Estimated by a model fitted to DFT

Q: What does ML-estimated r2SCAN+rVV10 give for P63/mmc InGaO3(10-12) on Pmn21 AgCd2GaS4(100)?
A: The work of separation is 1.19 J/m².

Task: estimate the ML-estimated r2SCAN+rVV10 result for Fm-3m ErAs(100) on Cmcm Ta3N5(001) (remark: this method failed a lab check: work of separation).
Answer: work of separation 1.44 J/m²

Task: estimate the ML-estimated r2SCAN+rVV10 result for the cubic CoSi<sub>2</sub> (110)/rhombohedral GeSb<sub>2</sub>Te<sub>4</sub> (0001) interface (remark: this method failed a lab check: work of separation).
Answer: work of separation 0.95 J/m²

Task: estimate the ML-estimated r2SCAN+rVV10 result for the fcc Cu (111)/hexagonal NiSb (10-10) interface.
Answer: work of separation 1.79 J/m²

Q: What does ML-estimated r2SCAN+rVV10 give for I4/mmm In(101) on Pnma SrRuO3(010)?
A: The work of separation is 1.66 J/m².

Q: What does ML-estimated r2SCAN+rVV10 give for the cubic Ge (110)/orthorhombic Sb<sub>2</sub>Se<sub>3</sub> (101) interface?
A: The work of separation is 0.72 J/m².

Q: What does ML-estimated r2SCAN+rVV10 give for the ZrSi2-type HfGe<sub>2</sub> (001)/tetragonal Hf<sub>5</sub>Te<sub>4</sub> (110) interface?
A: The work of separation is 1.73 J/m².

Task: estimate the ML-estimated r2SCAN+rVV10 result for the orthorhombic Ta<sub>3</sub>N<sub>5</sub> (001)/cubic Ge (111) interface.
Answer: work of separation 1.38 J/m²

Q: What does ML-estimated r2SCAN+rVV10 give for the Co (0001)/CaCO<sub>3</sub> (10−14) interface (remark: this method failed a lab check: a work of adhesion's change between two substrates)?
A: The work of separation is 0.72 J/m².

Q: What does ML-estimated r2SCAN+rVV10 give for the cubic TmAu (100)/fcc Co (111) interface?
A: The work of separation is 3.51 J/m².

Q: What does ML-estimated r2SCAN+rVV10 give for the cubic TmMg (100)/zircon-type TaBO<sub>4</sub> (110) interface (remark: this method failed a lab check: work of separation)?
A: The work of separation is 2.37 J/m².

Q: What does ML-estimated r2SCAN+rVV10 give for the cubic Fe (110)/orthorhombic NiGe (001) interface?
A: The work of separation is 3.22 J/m².